# Predictions of a model fitted to DFT for possibly hypothetical materials

Calculations on Gd$_{4}$AlAs$_{2}$AuO$_{12}$ (space group Fm-3m, no. 225) with ML-r2SCAN+U (remark: without LO-TO splitting) yield a highest Γ-point phonon frequency of 719 1/cm.

With ML-DFT (r2SCAN), we obtain for Sr$_{2}$Ca(PO$_{4}$)$_{2}$ (space group R-3m, no. 166) (remark: without LO-TO splitting) a highest Γ-point phonon frequency of 1075 1/cm.

With ML-r2SCANh, we obtain for SrAl2As2O (space group Pmn21) (remark: without LO-TO splitting) a highest Γ-point phonon frequency of 741 1/cm.

With ML-DFT (r2SCAN), we obtain for Li2Te2O7 (space group P-1) (remark: without LO-TO splitting) a highest Γ-point phonon frequency of 830 1/cm.

Calculations on MgIn$_{4}$As$_{4}$Se (space group R3m, no. 160) with ML-r2SCAN+rVV10 (remark: without LO-TO splitting) yield a highest Γ-point phonon frequency of 302 1/cm.

Calculations on Li$_{4}$GeSiO$_{6}$ (space group Pmn2$_{1}$, no. 31) with ML-r2SCAN0 (remark: without LO-TO splitting) yield a highest Γ-point phonon frequency of 1002 1/cm.

Calculations on NbCrTe$_{2}$WS$_{4}$ (space group R-3m, no. 166) with ML-r2SCAN+rVV10 (remark: without LO-TO splitting) yield a highest Γ-point phonon frequency of 404 1/cm.

Calculations on LaFeGe2O7 (space group Imma) with ML-r2SCAN+U (remark: without LO-TO splitting) yield a highest Γ-point phonon frequency of 780 1/cm.

With ML-r2SCAN+U, we obtain for WO$_{2}$Te (space group I4mm, no. 107) (remark: without LO-TO splitting) a highest Γ-point phonon frequency of 674 1/cm.

With ML-r2SCAN+U, we obtain for Tl2Mo2O9 (space group P21/c) (remark: without LO-TO splitting) a highest Γ-point phonon frequency of 913 1/cm.

Calculations on CdGeN2 (space group I-42d) with ML-DFT (r2SCAN) (remark: without LO-TO splitting) yield a highest Γ-point phonon frequency of 780 1/cm.

Calculations on V$_{7}$Co$_{12}$W$_{2}$ (space group C2/m, no. 12) with ML-DFT (r2SCAN) (remark: without LO-TO splitting) yield a highest Γ-point phonon frequency of 329 1/cm.

Calculations on Mn$_{2}$SiO$_{5}$ (space group P-1, no. 2) with ML-r2SCAN+U (remark: without LO-TO splitting) yield a highest Γ-point phonon frequency of 978 1/cm.

With ML-DFT (r2SCAN), we obtain for Lu$_{17}$PtAl$_{6}$O$_{36}$ (space group P1, no. 1) (remark: without LO-TO splitting) a highest Γ-point phonon frequency of 750 1/cm.

With ML-DFT (r2SCAN), we obtain for NaPuF$_{5}$ (space group P-1, no. 2) (remark: without LO-TO splitting) a highest Γ-point phonon frequency of 546 1/cm.

Calculations on Lu$_{4}$H$_{4}$S$_{7}$O (space group P3m1, no. 156) with ML-r2SCANh (remark: without LO-TO splitting) yield a highest Γ-point phonon frequency of 3336 1/cm.